Surrogate-model predictions

HfZrO4 (Pc), Li_Hf substitution beside In substituting for Zr, an ordered alloy; ML-estimated HSE06 (remark: shallow levels aren't counted); energy of the 0/-1 transition below the conduction band bottom: 4.43 eV
quartz-type GeO2, In substituting for Ge with S on the O sublattice as its nearest neighbour; estimated HSE06 (remark: shallow levels aren't counted); +3/+1 thermodynamic level below the CBM: 4.09 eV
bixbyite Sc2O3, Al at a site normally held by Sc adjacent to one Re atom in place of a host Sc atom; surrogate HSE06 (remark: shallow levels aren't counted); distance of the +3/+2 level below the conduction band: 4.2 eV
HfSiO4 (I41/amd), nearest-neighbor pair of a Co atom at an interstitial site and a missing Hf atom; ML-estimated HSE06 (remark: shallow levels aren't counted); +3/+2 thermodynamic level below the CBM: 7.2 eV
α-Al2O3, nearest-neighbour pair of a single Cl atom replacing O and an interstitial Co atom; surrogate HSE06 (remark: shallow levels aren't counted); transition level below conduction band (+4/+3): 7.48 eV
α-quartz SiO2 (P3221), nearest-neighbor pair of Nb replacing a Si atom and Cd substituting for Si; surrogate HSE06 (remark: shallow levels aren't counted); -1/-2 transition level relative to the CBM (downward): 1.28 eV
zinc-blende GaAs, substitutional nitrogen on the arsenic sublattice paired with a tungsten atom occupying a gallium site; estimated HSE06 (remark: shallow levels aren't counted); energy of the 0/-1 transition below the conduction band bottom: 0.15 eV
wurtzite ZnO (P63mc), nearest-neighbour configuration of the Zn vacancy and the Cu_i defect; ML-estimated HSE06 (remark: shallow levels aren't counted); 0/-1 level below the conduction band minimum: 0.66 eV
CuAu-I ordered InGaAs2 (P-4m2), single Mg atom replacing In next to Mn at a site normally held by In, an ordered alloy; estimated HSE06 (remark: shallow levels aren't counted); CBM-referenced depth of ε(-1/-2): 0.17 eV
beta-Si3N4 (P63/m), Lu_Si substitutional defect with C at a site normally held by N as its nearest neighbour; estimated HSE06 (remark: shallow levels aren't counted); transition level below conduction band (+3/+2): 5.59 eV
silicon, complex of a Pd_Si substitution and a Mn atom at an interstitial site; ML-predicted HSE06 (remark: shallow levels aren't counted); depth of the 0/-1 level below the CBM: 0.15 eV
monoclinic ZrO2 (P21/c), In_Zr-La_Zr complex; estimated HSE06 (remark: shallow levels aren't counted); E_C − ε(0/-2): 3.9 eV
monoclinic HfO2 (P21/c), W substituting for Hf paired with an extra, interstitial Fe atom; surrogate HSE06 (remark: shallow levels aren't counted); E_C − ε(+2/+1): 2.49 eV
wurtzite GaN (P63mc), Ag_Ga-Mg_Ga pair; ML-estimated HSE06 (remark: shallow levels aren't counted); charge transition level (-2/-3) below the conduction band minimum: 0.95 eV
wurtzite AlN, single Cr interstitial and the Ca-on-Al substitution on neighbouring sites; estimated HSE06 (remark: shallow levels aren't counted); +1/0 transition level relative to the CBM (downward): 3.02 eV
sinoite (Si2N2O), magnesium replacing a silicon atom paired with a chromium interstitial; surrogate HSE06 (remark: shallow levels aren't counted); CBM-referenced depth of ε(0/-1): 4.03 eV
wurtzite BeO (P63mc), Li on Be's site next to P on Be's site; ML-estimated HSE06 (remark: shallow levels aren't counted); energy of the -2/-4 transition below the conduction band bottom: 0.67 eV
diamond, Na-on-C substitution paired with a single Sc atom replacing C at nearest-neighbour distance; ML-HSE06 (remark: shallow levels aren't counted); +1/0 transition level relative to the CBM (downward): 4.43 eV
3C-SiC, complex of chlorine replacing a carbon atom and a missing carbon atom; estimated HSE06 (remark: shallow levels aren't counted); distance of the +5/+4 level below the conduction band: 2.04 eV
monoclinic Ga2O3, C occupying one O site adjacent to the Ni-on-Ga substitution; ML-estimated HSE06 (remark: shallow levels aren't counted); +3/+1 level below the conduction band minimum: 1.46 eV
zinc-blende AlAs, H_i defect in the first coordination shell of the Sn_Al substitutional defect; ML-predicted HSE06 (remark: shallow levels aren't counted); +2/0 thermodynamic level below the CBM: 1.57 eV
rutile TiO2 (P42/mnm), C_O-Te_O complex; estimated HSE06 (remark: shallow levels aren't counted); CBM-referenced depth of ε(+8/+6): 2.3 eV
ZnTe (F-43m), Mg_Zn substitutional defect immediately neighbouring the Te monovacancy; ML-HSE06 (remark: shallow levels aren't counted); +2/0 level below the conduction band minimum: 1.27 eV
InGaZnO4 (P2/m), yttrium replacing a gallium atom next to a missing oxygen atom, an ordered alloy; surrogate HSE06 (remark: shallow levels aren't counted); +2/0 transition level relative to the CBM (downward): 0.41 eV
zinc-blende SiGe (F-43m), Ni_i defect directly beside the Sc-on-Ge substitution, an ordered alloy; ML-HSE06 (remark: shallow levels aren't counted); CBM-referenced depth of ε(+1/0): 1.02 eV
hexagonal La2O3 (P-3m1), C_La-Mg_La complex; estimated HSE06 (remark: shallow levels aren't counted); ε(+2/+1) measured down from the conduction band edge: 4.38 eV